Machine-learning estimates, not calculations

Task: estimate the ML-r2SCAN+rVV10 result for hexagonal WC(10-10) on top of tetragonal V3B2(100).
Answer: ideal work of separation 6.19 J m⁻²

Q: What does ML-r2SCAN+rVV10 give for Fd-3m NdPt2(100) on I-4 ZnGa2Se4(100) (remark: this method failed a lab check: work of separation)?
A: The ideal work of separation is 1.84 J m⁻².

Q: What does ML-r2SCAN+rVV10 give for cubic ZrRh3(111) on top of hexagonal Ru2B3(10-12)?
A: The ideal work of separation is 5 J m⁻².

Task: estimate the ML-r2SCAN+rVV10 result for hexagonal perovskite Ba5Nb4O15(0001) on top of rhombohedral La4Ti3O12(0001).
Answer: ideal work of separation 1.8 J m⁻²

Q: What does ML-r2SCAN+rVV10 give for body-centered cubic Ta(111) on top of B3 BeTe(111)A (remark: this method failed a lab check: work of separation)?
A: The ideal work of separation is 3.14 J m⁻².

Q: What does ML-r2SCAN+rVV10 give for hexagonal NiSb(10-10) on top of rhombohedral Ba2NF(10-14) (remark: this method failed a lab check: work of separation)?
A: The ideal work of separation is 1.33 J m⁻².

Q: What does ML-r2SCAN+rVV10 give for Fm-3m Ni(110) on P42/mnm MoO2(101)?
A: The ideal work of separation is 2.25 J m⁻².

Task: estimate the ML-r2SCAN+rVV10 result for Fm-3m CaTe(100) on P4/nmm BaHI(001).
Answer: ideal work of separation 0.5 J m⁻²

Q: What does ML-r2SCAN+rVV10 give for TiAl(101) on Sr-ended SrHfO3(101) (orthorhombic perovskite structure) (remark: this method failed a lab check: a work of adhesion's change between two substrates)?
A: The ideal work of separation is 1.1 J m⁻².

Task: estimate the ML-r2SCAN+rVV10 result for P63/mmc NiSb(10-11) on Pbcn FeAl3Si2(100).
Answer: ideal work of separation 2.56 J m⁻²

Task: estimate the ML-r2SCAN+rVV10 result for 3C-Ag(100) on top of rhombohedral CdCN2(01-12) (remark: this method failed a lab check: work of separation).
Answer: ideal work of separation 0.81 J m⁻²

Q: What does ML-r2SCAN+rVV10 give for Pnma Ni2Si(100) on Pbcn MgTe2O5(010) (remark: this method failed a lab check: work of separation)?
A: The ideal work of separation is 1.18 J m⁻².

Q: What does ML-r2SCAN+rVV10 give for rhombohedral MgTiO3(01-12) on top of triclinic HfZrO4(001) [baddeleyite (001)]?
A: The ideal work of separation is 2.72 J m⁻².

Q: What does ML-r2SCAN+rVV10 give for orthorhombic ScGe(111) on top of trigonal Ni2In3(10-10)?
A: The ideal work of separation is 2.2 J m⁻².

Q: What does ML-r2SCAN+rVV10 give for Pm-3m Pd3Sn(100) on P-6m2 ZrTe(11-20)?
A: The ideal work of separation is 2.76 J m⁻².

Q: What does ML-r2SCAN+rVV10 give for orthorhombic CoAsS(010) on top of tetragonal SrTiN2(001)?
A: The ideal work of separation is 0.87 J m⁻².

Q: What does ML-r2SCAN+rVV10 give for trigonal SnS2(0001) on top of rhombohedral KSmS2(10-11)?
A: The ideal work of separation is 0.22 J m⁻².

Task: estimate the ML-r2SCAN+rVV10 result for tetragonal CaHI(001) on top of tetragonal Sr3Ti2O7(001).
Answer: ideal work of separation 0.34 J m⁻²

Task: estimate the ML-r2SCAN+rVV10 result for tetragonal ZrH2(101) on top of tetragonal SrMoO4(001) (remark: this method failed a lab check: work of separation).
Answer: ideal work of separation 0.87 J m⁻²

Q: What does ML-r2SCAN+rVV10 give for orthorhombic Ta5B6(111) on top of cubic PbS(100) (remark: this method failed a lab check: work of separation)?
A: The ideal work of separation is 1.98 J m⁻².

Task: estimate the ML-r2SCAN+rVV10 result for H-phase Ti2AlN(0001) on top of CsCl-type HoRh(111).
Answer: ideal work of separation 4.06 J m⁻²

Q: What does ML-r2SCAN+rVV10 give for CsCl-type VTc(110) on top of tetragonal Zr2Ni(101)?
A: The ideal work of separation is 4.16 J m⁻².

Task: estimate the ML-r2SCAN+rVV10 result for TiAl3-type NbGa3(001) on top of orthorhombic Sr2Si(001) (remark: this method failed a lab check: work of separation).
Answer: ideal work of separation 1.5 J m⁻²

Task: estimate the ML-r2SCAN+rVV10 result for 3C-Ag(100) on top of rhombohedral KNdTe2(10-11) (remark: this method failed a lab check: work of separation).
Answer: ideal work of separation 0.63 J m⁻²